Values estimated by a neural network for real and hypothetical materials.

amorphous Si$_{26.2}$Mg$_{16.7}$O$_{33.1}$N$_{24}$ | ML-r2SCAN (remark: a learned potential made the glass) | low-frequency dielectric constant: 8.4
amorphous Ti50Zr20La18Al12 oxide | ML-r2SCAN (remark: a learned potential made the glass) | low-frequency dielectric constant: 24.2
amorphous Si19In5Te76 | ML-r2SCAN (remark: a learned potential made the glass) | low-frequency dielectric constant: 17.4
amorphous Sb13Ge25Te44Se18 | ML-r2SCAN (remark: a learned potential made the glass) | low-frequency dielectric constant: 27.1
amorphous Al62Mo38 oxide | ML-r2SCAN (remark: a learned potential made the glass) | low-frequency dielectric constant: 10.1
amorphous Ta65La18Si13Zr4 oxide | ML-r2SCAN (remark: a learned potential made the glass) | low-frequency dielectric constant: 17.1
amorphous Si$_{32.6}$La$_{3.6}$O$_{50.4}$N$_{13.4}$ | ML-r2SCAN (remark: a learned potential made the glass) | low-frequency dielectric constant: 6.58
amorphous Ti37W24Nb22B17 oxide | ML-r2SCAN (remark: a learned potential made the glass) | low-frequency dielectric constant: 16.2